Machine-learning estimates.

monoclinic Al1 O12 Sb3 Sc2 (P21/c) by ML-DFT (r2SCAN) -> static dielectric constant 13.8
monoclinic La6 O5 Se9 Ti3 (C2/m) by ML-DFT (r2SCAN) -> estimated band gap 0.00 eV
Cmcm SnSe(010) on P21/c ZrO2(111) by ML-r2SCAN+rVV10 with HSE06 band edges -> valence offset (film less substrate) 3.58 eV
sinoite (Si2ON2), rhodium dopant on a nitrogen site (RhN) by ML-r2SCAN with HSE06 band edges (remark: further charges may be stable) -> transition level above valence band (+1/0) 1.36 eV
amorphous AlBOx (Al:B = 52:48) by ML-r2SCAN+rVV10 (remark: a learned potential made the glass) -> density 2.56 g/cm³
In0.5Al0.5As0.4375Sb0.5625/In0.5Ga0.5As0.25Sb0.75 on InAs(001) by ML-HSE06+SOC (remark: this method failed a lab check) -> hole barrier from the first layer into the second -0.40 eV
NaCl-type KI(100) with an olivine-type BeAl2O4(100) overlayer by ML-r2SCAN+rVV10 with HSE06 band edges -> valence offset (film less substrate) -0.88 eV
orthorhombic B1 Fe5 O10 Ti1 (Pnma), neutral oxygen monovacancy (VO), μ_O at the O-rich limit by ML-DFT (r2SCAN) -> formation energy 4.17 eV
Hf3Si2/AlGaAs2(110) interface by ML-DFT (r2SCAN) -> interface energy 0.89 J/m²
cubic LiCl(100) with a cubic CdS(100) overlayer by ML-r2SCAN+rVV10 with HSE06 band edges -> valence offset (film less substrate) 2.03 eV
Pd5B2/AlN(000-1) interface by ML-r2SCAN with HSE06 band edges (remark: this method failed a lab check) -> electron barrier 2.45 eV
Ba2GeO4 (P21/m), interstitial Ge by ML-DD-RSH-CAM (remark: further charges may be stable) -> transition level above valence band (0/-1) 5.95 eV
trigonal Co1 Fe5 Mn1 Rh3 (P-3m1) by ML-DFT (r2SCAN) -> plasma frequency 4.75 eV
Na(110) on PbF2(111) (fluorite type) by ML-r2SCAN+rVV10 with HSE06 band edges -> electron barrier 1.06 eV
orthorhombic Ag2 Hf1 K2 S4 (C222), (111) surface plane by ML-r2SCAN+rVV10 -> ionization energy 4.66 eV
cubic Mg2 O4 Sn1 (I-43m), T/K = 300 by ML-DFT (r2SCAN) -> isotopically pure lattice thermal conductivity 14.6 W/(m K)
Cs2PbO3 (Cmc21), (110) surface by ML-DFT (r2SCAN) -> surface energy 0.27 J/m²
AuZnSi6 (Amm2) by ML-DFT (r2SCAN) -> shear modulus 47.0 GPa
orthorhombic Sb2 V1 (Pnma), (001) surface plane by ML-DFT (r2SCAN) -> work function 4.63 eV
monoclinic Ba1 Mn1 N3 Ta1 (C2) by ML-DFT (r2SCAN) -> electron effective mass 1.42 electron masses
orthorhombic Ag3 Na5 S4 (Pccm), (120) surface plane by ML-RPBE -> adsorption energy of H by RPBE 0.88 eV
trigonal Ag1 O6 Rb1 Te2 Tl2 (P-3m1) by ML-DFT (r2SCAN) -> electron effective mass 0.73 electron masses
film of α-Co2Si(100) on trigonal GaAsO4(01-12) by ML-r2SCAN+rVV10 with HSE06 band edges (remark: this method failed a lab check) -> electron barrier 1.27 eV
amorphous Ta57Ga37Pb6 oxide by ML-r2SCAN+rVV10 (remark: a learned potential made the glass) -> formation energy -2.63 eV/atom
monoclinic As1 Bi1 Dy1 Sb1 Se6 (P21/m) by ML-DFT (r2SCAN) (remark: without LO-TO splitting) -> highest zone-center phonon 228 cm⁻¹
V in Co at 550 K by ML-DFT (r2SCAN) -> free energy of segregation to grain boundaries -0.18 eV
Nb3WMo (I4mm), (112) surface by ML-r2SCAN+rVV10 -> surface energy 3.18 J/m²
GaAs channel with a Ge0.6Mg0.4O1.37N0.15 dielectric by ML-r2SCAN with hybrid band edges (remark: a learned potential made the glass; this method failed a lab check) -> electron barrier 0.88 eV
rhombohedral Au7 Ca2 Rh3 Sn1 (R3) by ML-DFT (r2SCAN) -> formation energy -0.38 eV per atom
orthorhombic Hg1 Na2 Sb2 Sr1 (Pmc21) by ML-DFT (r2SCAN) -> electron effective mass 0.095 electron masses
trigonal C2 Mg1 N2 Ti3 (P-3m1), (0001) surface plane by ML-DFT (r2SCAN) -> surface energy 2.39 J/m²
InxGa1−xAs (x = 0.875)/Al0.5Ga0.5As0.75Sb0.25 heterostructure grown on GaAs(001) by ML-HSE06+SOC (remark: this method failed a lab check) -> electron barrier from the first layer into the second 0.94 eV